README: all listed values are machine-learned estimates of what the stated method would give and should not be cited as calculations or measurements. Some random noise has been added.

Modelling one vanadium atom in an interstitial position in the interfacial region of ScGa3/Si (110) (remark: an idealized interface) with ML-estimated DFT-r2SCAN, one finds that the interfacial dopant segregation energy is -1.30 eV.
Modelling the Sn (100)/ZnAl2O4 (001) boundary decorated with H at 2.3 atoms per nm² (remark: this method failed a lab check: a work of adhesion's change between two substrates) with ML-estimated r2SCAN+rVV10, one finds that the film-substrate work of separation (including relaxation, with the impurity remaining on the surface where it is more stable) is 0.5 J m⁻².
Estimated E_bind (energy cost of separating the pair) for neutral defects for interstitial H next to interstitial Hf in hexagonal La2O3 (P-3m1) (ML-estimated DFT-HSE06): about 1.8 eV.
Evaluating the relaxed interfacial work of separation for a film of Co (0001) on TiC (110) with Al at a coverage of 2/3 ML at the interface (remark: not checked against measurements) with ML-estimated DFT-r2SCAN gives 3.5 J m⁻².
In the ML-estimated DFT-r2SCAN description of one In atom in place of a host Si atom at the boundary between SiGe (110) and a film of Nb3Rh (remark: an idealized interface), the interfacial dopant segregation energy is -1.2 eV.
Checked the ML-estimated DFT-r2SCAN relaxed work of separation for an overlayer of Zr (0001) on Sc2O3 (110) with 3.7e14 S atoms per square centimetre at the buried interface (remark: not checked against measurements) and got 1.6 J m⁻².
In this work, the defect-defect binding energy for substitutional Li on the W site paired with one vanadium atom adsorbed on the sheet at nearest-neighbour distance in 1L WSe2 (remark: all defects neutral) at the ML-estimated DFT-HSE06 level is 3.2 eV.
Entry for the complex formed by a Ge substitutional and a vanadium interstitial in C (#227): ML-estimated DFT-HSE06 binding energy (isolated defects minus complex) for neutral defects = 1.35 eV.
Modelling interstitial Mn next to interstitial Sc in zinc-blende SiGe (F-43m, an ordered alloy) with ML-estimated DFT-HSE06, one finds that the E<sub>b</sub> (neutral defects, energy cost of separating the pair) is 1.2 eV.
The value we adopt for the ML-estimated DFT-r2SCAN interfacial segregation energy (energy at the preferred interface site, taking the semiconductor interior as zero) of F at an interstitial site at an interface site in the Nb2AlC (MAX phase)/Ge (110) stack (remark: an idealized interface) is -1.1 eV.
For S at an interstitial site at the interface of CrGe on Si (111) (remark: an idealized interface), the ML-estimated DFT-r2SCAN segregation energy is about -3.0 eV.
In the ML-estimated DFT-HSE06 description of one vanadium atom in an interstitial position added to a vacancy decorated with four Al on adjacent substitutional sites in Si (remark: all defects neutral), the interstitial trapping energy is 2.2 eV.
The ML-estimated DFT-r2SCAN value of the interfacial dopant segregation energy for K on Si (001) with an interstitial Li atom at the interface (remark: an idealized interface) is -0.1 eV.
